- a-Si0.6Ga0.4O1.8 gate dielectric on InAs: ML-r2SCAN with hybrid band edges (remark: a learned potential made the glass; this method failed a lab check) ΔEc (insulator relative to the semiconductor) 3.4 eV
- a-Tb0.9Hf0.1O1.55 gate dielectric on 1L-MoS2: ML-r2SCAN with hybrid band edges (remark: a learned potential made the glass; this method failed a lab check; 4f levels left out) ΔEc (insulator relative to the semiconductor) 3.3 eV